Machine-learning estimates, not calculations

* monoclinic HfO2 (space group P21/c), C on O's site next to interstitial K: ML-HSE binding energy of the complex (C_O⁶⁺ + K_i⁺ -> (C_O-K_i)⁷⁺, positive = bound) -0.98 eV
* zinc-blende gallium phosphide, Nb_i diffusion, q = +2: estimated r²SCAN migration barrier 1.67 eV
* tetragonal rutile tin dioxide, Mn–Hf defect pair (Mn_Sn–Hf_Sn): surrogate HSE binding energy of the complex (neutral defects, positive = bound) 0.18 eV
* zinc-blende cadmium telluride, B_i diffusion, q = -1: ML-HSE migration barrier 0.89 eV
* 2H-molybdenum disulfide, Zn–Te defect pair (Zn_Mo–Te_S): surrogate HSE binding energy of the complex (Te_S⁰ + Zn_Mo⁰ -> (Te_S-Zn_Mo)⁰, positive = bound) 0.7 eV
* hexagonal lanthanum oxide (space group P-3m1, no. 164), interstitial vanadium neighboring interstitial Na: surrogate HSE binding energy of the complex (Na_i⁰ + vanadium_i²⁻ -> (Na_i-vanadium_i)²⁻, positive = bound) 0.42 eV
* Y2O3 (space group Ia-3), Te migration by the vacancy mechanism, bixbyite, on O's site, paired with a vacancy of O, charge +2: ML-predicted r²SCAN migration barrier 2.41 eV
* beta-gallium oxide (space group C2/m, no. 12), Cu–Cr defect pair (Cu_i–Cr_i): ML-predicted HSE binding energy of the complex (neutral defects, positive = bound) 0.6 eV